# Neural-network predictions for known or invented materials

Calculations on amorphous 92SnO$_{2}$·6TiO$_{2}$·2ZnO with ML-r2SCAN with HSE06's shift (remark: a learned potential made the glass; this method failed a lab check) yield a predicted Tauc gap of 2.39 eV. Calculations on the (02-21) surface plane of MgYRh$_{2}$ [R-3, No. 148] with ML-r²SCAN yield an electron work function of 3.52 eV. With ML-r²SCAN, we obtain for Ba6TeSe4 [Cmcm] an enthalpy of formation of -2.10 eV atom⁻¹. Calculations on Nb$_{5}$TaMg$_{6}$ [Immm, No. 71] with ML-r²SCAN yield a predicted VBM–CBM gap of 0.00 eV. Calculations on NaAcFeUO6 [P21] with ML-r2SCAN+U yield an electron effective mass of 19.1 m_0. Calculations on CdCu$_{6}$Se$_{8}$ [P-3, No. 147] with ML-r²SCAN yield an enthalpy of formation of -0.18 eV atom⁻¹. Calculations on amorphous In62Si32Ge6 oxide with ML-r2SCAN+rVV10 (remark: a learned potential made the glass) yield a ΔE$_{f}$ of -2.19 eV atom⁻¹. Calculations on amorphous Sn73S20Mg7 oxide with ML-r2SCAN+rVV10 (remark: a learned potential made the glass) yield a ΔE$_{f}$ of -1.82 eV atom⁻¹. With ML-r²SCAN, we obtain for Sc$_{4}$Pt$_{2}$Ag [R-3m, No. 166] a shear modulus G of 31.8 GPa. Calculations on the (0001) surface of Fe8Ir [R-3] with ML-r²SCAN yield a γ$_{surf}$ of 2.64 J/m^2. Calculations on a single Rh ↔ Zn site swap in VRh$_{6}$Zn$_{5}$ [Cmmm, No. 65] (charge: 0) with ML-r²SCAN yield a formation energy of a close antisite pair of 0.88 eV. Calculations on crystalline Hf$_{3}$MoN$_{4}$/a-Al$_{2}$O$_{3}$, with 2 interfacial O atoms per nm² with ML-r²SCAN (remark: a learned potential made the glass) yield an unrelaxed work of separation of 3.93 J/m^2. With an ML model of a learned potential, we obtain for amorphous 74.2SiO$_{2}$·22Sc$_{2}$O$_{3}$·3.8Al$_{2}$O$_{3}$ a mass per unit volume of 2.71 g/cc. With ML-HSE06, we obtain for substitutional N on the O site in Li$_{2}$MoO$_{4}$ (dilithium molybdate) [Fd-3m, No. 227] (remark: further charges may be stable) an acceptor ionization energy (0/−) of 2.34 eV. Calculations on amorphous Al44Mo41Ba15 oxide with ML-r2SCAN+rVV10 (remark: a learned potential made the glass) yield a density (d) of 4.37 g/cc. Calculations on InAl11O17 [P-3m1] with ML-GW (G0W0@HSE06) yield a predicted VBM–CBM gap of 5.94 eV.